Surrogate-model predictions

Task: estimate the surrogate hybrid DFT (HSE06) result for the Li_{i}–Al_{N} complex in wurtzite AlN [P63mc, #186].
Answer: E_b (Al_{N}²⁺ + Li_{i}⁺ → (Al_{N}-Li_{i})³⁺, energy released on pairing) -0.4 eV

Q: What does estimated hybrid DFT (HSE06) give for the Re_{Zn}–Ga_{O} complex in wurtzite ZnO?
A: The E_b (Ga_{O}⁺ + Re_{Zn}³⁺ → (Ga_{O}-Re_{Zn})⁴⁺, energy released on pairing) is -0.41 eV.

Task: estimate the ML-hybrid DFT (HSE06) result for the O_{i}–Y_{Zr} complex in monoclinic ZrO2 (remark: shallow levels aren't counted).
Answer: (-/3-) transition level above the valence band 2.65 eV

Task: estimate the ML-predicted hybrid DFT (HSE06) result for the Li_{i}–Ca_{Hf} complex in ferroelectric orthorhombic HfO2 (remark: shallow levels aren't counted).
Answer: (+/-) transition level below the conduction band 5.1 eV